Surrogate-model predictions

With estimated r2SCAN+rVV10, we obtain for a cubic VTc (110)/cubic Na (100) stack a W_sep of 1.31 J m-2.
With estimated r2SCAN+rVV10, we obtain for a tetragonal AcOBr (001)/rhombohedral AgInO₂ (011̄2) stack a W_sep of 0.36 J m-2.
With estimated r2SCAN+rVV10, we obtain for a tetragonal YB₄ (100)/trigonal PtTe₂ (0001) stack a W_sep of 1.5 J m-2.
Calculations on a cubic BaMoO₃ (110)/orthorhombic Nb₃B₄ (001) stack with estimated r2SCAN+rVV10 yield a W_sep of 2.76 J m-2.
Calculations on a cubic BeTe (110)/monoclinic Ta₂O₅ (110) stack with estimated r2SCAN+rVV10 yield a W_sep of 0.46 J m-2.
With estimated r2SCAN+rVV10, we obtain for a cubic SrTl (110)/orthorhombic TaIrTe₄ (001) stack a W_sep of 0.86 J m-2.
With estimated r2SCAN+rVV10, we obtain for Im-3m Nb(110) on P42/mnm Bi2MgO6(100) (remark: this method failed a lab check: work of separation) a W_sep of 6.09 J m-2.
Calculations on a hexagonal Ta₂AlC (0001)/cubic Li₂Se (111) stack with estimated r2SCAN+rVV10 (remark: this method failed a lab check: work of separation) yield a W_sep of 1.03 J m-2.
Calculations on a cubic Co (111)/cubic ScS (100) stack with estimated r2SCAN+rVV10 yield a W_sep of 2.03 J m-2.
With estimated r2SCAN+rVV10, we obtain for a tetragonal Hf₂Si (001)/hexagonal Zn (0001) stack a W_sep of 3.16 J m-2.
Calculations on a cubic VRh₃ (110)/W (100) [Im3̄m] stack with estimated r2SCAN+rVV10 yield a W_sep of 5.83 J m-2.
With estimated r2SCAN+rVV10, we obtain for a tetragonal Ca₃BN₃ (110)/orthorhombic BiTaO₄ (010) stack a W_sep of 0.83 J m-2.
Calculations on a rhombohedral NaHF₂ (112̄0)/cubic Cu₃TaS₄ (110) stack with estimated r2SCAN+rVV10 yield a W_sep of 0.5 J m-2.
Calculations on a cubic SrPd₂ (100)/orthorhombic SrHfO₃ (001) stack with estimated r2SCAN+rVV10 (remark: this method failed a lab check: work of separation) yield a W_sep of 1.49 J m-2.
With estimated r2SCAN+rVV10, we obtain for a cubic HfMo₂ (111)/hexagonal Ti₃AlC₂ (0001) stack a W_sep of 5.34 J m-2.
Calculations on P63/mmc Ru(10-10) on R-3m PdCoO2(01-12) with estimated r2SCAN+rVV10 yield a W_sep of 3.15 J m-2.
With estimated r2SCAN+rVV10, we obtain for the Ru (0001)/Al₂O₃ (011̄2) (corundum structure) interface (remark: this method failed a lab check: a work of adhesion's change between two substrates) a W_sep of 1.68 J m-2.
Calculations on a cubic NiSi₂ (110)/cubic ZrW₂ (110) stack with estimated r2SCAN+rVV10 yield a W_sep of 4.26 J m-2.
With estimated r2SCAN+rVV10, we obtain for a hexagonal Ti₂AlC (0001)/orthorhombic Ag₂SO₄ (011) stack (remark: this method failed a lab check: work of separation) a W_sep of 3.05 J m-2.
With estimated r2SCAN+rVV10, we obtain for a cubic SrMg (100)/cubic K₂Pt (110) stack (remark: this method failed a lab check: work of separation) a W_sep of 1.32 J m-2.
With estimated r2SCAN+rVV10, we obtain for an orthorhombic Ni₂Si (100)/monoclinic Ta₂Te₃ (201̄) stack a W_sep of 1.57 J m-2.
With estimated r2SCAN+rVV10, we obtain for a tetragonal Hf₂Si (101)/orthorhombic Ti₃B₄ (001) stack a W_sep of 3.37 J m-2.
Calculations on Pm-3m FeCo(110) on Cmcm NiB(111) with estimated r2SCAN+rVV10 yield a W_sep of 4.56 J m-2.
With estimated r2SCAN+rVV10, we obtain for the Cu₃Au (111)/MgF₂ (101) (rutile structure) interface (remark: this method failed a lab check: a work of adhesion's change between two substrates) a W_sep of 0.63 J m-2.